Estimates for ideal, clean interfaces

cubic TmAu(100) deposited on hexagonal yttrium disilicide (101̄0) was studied in estimated r²SCAN+rVV10, where its work of separation (WoS) equals 2.6 J/m².
Within estimated r²SCAN+rVV10, rhombohedral sodium yttrium sulfide (101̄1) deposited on tetragonal lanthanum oxytelluride (101) is found to have a work of separation (WoS) of 0.8 J/m².
tetragonal molybdenum disilicide (110) deposited on hexagonal ruthenium(0001) was studied in estimated r²SCAN+rVV10, where its work of separation (WoS) equals 5.3 J/m².
Im-3m Mo(100) on Pnma NiGe(101) was studied in estimated r²SCAN+rVV10, where its work of separation (WoS) equals 4.3 J/m².
B3 aluminum antimonide (110) deposited on chalcopyrite silver gallium telluride (101) was studied in estimated r²SCAN+rVV10, where its work of separation (WoS) equals 0.7 J/m².
cubic nickel monoaluminide (110) deposited on tetragonal niobium arsenide (001) was studied in estimated r²SCAN+rVV10, where its work of separation (WoS) equals 3.9 J/m².
δ-TaNi₃(010) deposited on tetragonal niobium tetratelluride (111) was studied in estimated r²SCAN+rVV10, where its work of separation (WoS) equals 3.1 J/m².
hexagonal yttrium diboride (101̄1) deposited on orthorhombic ScAlN₂(010) [wurtzite (10-10)] was studied in estimated r²SCAN+rVV10 (remark: this method failed a lab check: work of separation), where its work of separation (WoS) equals 3 J/m².
orthorhombic beryllium silicon nitride (010) deposited on hexagonal BaAgP(0001) was studied in estimated r²SCAN+rVV10, where its work of separation (WoS) equals 0.7 J/m².
cubic zirconium oxysulfide (110) deposited on cubic cadmium telluride (110) was studied in estimated r²SCAN+rVV10, where its work of separation (WoS) equals 0.4 J/m².
Within estimated r²SCAN+rVV10, hexagonal yttrium disilicide (101̄0) deposited on hexagonal yttrium fluorosulfide (101̄0) (remark: this method failed a lab check: work of separation) is found to have a work of separation (WoS) of 0.4 J/m².
hexagonal titanium diboride (0001) deposited on B2 SmRh(100) was studied in estimated r²SCAN+rVV10, where its work of separation (WoS) equals 5.1 J/m².
tetragonal tin dioxide (100) deposited on thortveitite-type indium disilicate (010) was studied in estimated r²SCAN+rVV10, where its work of separation (WoS) equals 0.9 J/m².
Within estimated r²SCAN+rVV10, cubic Ba₃SnO(100) deposited on hexagonal Pd₂Ge(101̄0) is found to have a work of separation (WoS) of 1.9 J/m².
Within estimated r²SCAN+rVV10, orthorhombic trinickel boride (010) deposited on titanium dioxide (112) (I4₁/amd) (remark: this method failed a lab check: work of separation) is found to have a work of separation (WoS) of 1.4 J/m².
Within estimated r²SCAN+rVV10, tetragonal barium hydride iodide (001) deposited on rhombohedral RbSmO₂(101̄4) is found to have a work of separation (WoS) of 0.2 J/m².
Within estimated r²SCAN+rVV10, orthorhombic Y₄C₅(100) deposited on hexagonal Ti₂GaC(0001) is found to have a work of separation (WoS) of 2.2 J/m².
MgCu2-type ZrW₂(110) deposited on CuAu-type NbIr(110) was studied in estimated r²SCAN+rVV10, where its work of separation (WoS) equals 5.2 J/m².
Within estimated r²SCAN+rVV10, hexagonal Nb₂AlC(0001) deposited on hexagonal hafnium(0001) is found to have a work of separation (WoS) of 4.9 J/m².
trigonal platinum diselenide (0001) deposited on zircon-type thorium silicate (100) was studied in estimated r²SCAN+rVV10 (remark: this method failed a lab check: work of separation), where its work of separation (WoS) equals 0.5 J/m².
P63/mmc Ru2B3(10-10) on Fm-3m Cu(110) was studied in estimated r²SCAN+rVV10, where its work of separation (WoS) equals 3.5 J/m².
monoclinic scandium disilicate (110) deposited on tetragonal rubidium tetrafluoroaluminate (100) was studied in estimated r²SCAN+rVV10, where its work of separation (WoS) equals 0.8 J/m².
Pm-3m LuMg(111) on I41/amd TbVO4(110) was studied in estimated r²SCAN+rVV10 (remark: this method failed a lab check: work of separation), where its work of separation (WoS) equals 2.3 J/m².
Within estimated r²SCAN+rVV10, rhombohedral LiRhO₂(0001) deposited on rhombohedral NaScO₂(0001) is found to have a work of separation (WoS) of 2.5 J/m².